Crystal, Functional, Remark, Formation energy per atom [eV per atom]
amorphous Hf86S14 oxynitride with 11% N, ML-r²SCAN+rVV10, a learned potential made the glass, -3.3
a-(Al2O3)0.493(TiO2)0.403(HfO2)0.104, ML-r²SCAN+rVV10, a learned potential made the glass, -3.3
a-(SiO2)0.95(HfO2)0.05, ML-r²SCAN+rVV10, a learned potential made the glass, -3.0
a-Ge48Sb24Te28, ML-r²SCAN+rVV10, a learned potential made the glass, 0.1